Machine-learning estimates, not calculations

cubic MgAl2O4 (110) covered by orthorhombic Na2S5 (110) by ML-r2SCAN+rVV10 -> interfacial work of separation 0.77 J/m²
Fm-3m VH2(111) on R-3c Ga2O3(01-12) by ML-r2SCAN+rVV10 (remark: this method failed a lab check: work of separation) -> interfacial work of separation 1.65 J/m²